## DyMoO$_4$Cl in C2/m, #12
ML-DFT-r2SCAN results
remark: without LO-TO splitting
highest-frequency Γ mode without LO–TO splitting: 971 cm-1

## Lu$_4$V$_2$O$_{11}$ in Cm, #8
ML-DFT-r2SCAN results
remark: without LO-TO splitting
highest-frequency Γ mode without LO–TO splitting: 913 cm-1

## Sn$_4$H$_6$O$_4$ in P2$_1$/c, #14
ML-r²SCAN+rVV10 results
remark: without LO-TO splitting
highest-frequency Γ mode without LO–TO splitting: 3516 cm-1

## Na$_3$InF$_6$ in Pna2$_1$, #33
ML-DFT-r2SCAN results
remark: without LO-TO splitting
highest-frequency Γ mode without LO–TO splitting: 502 cm-1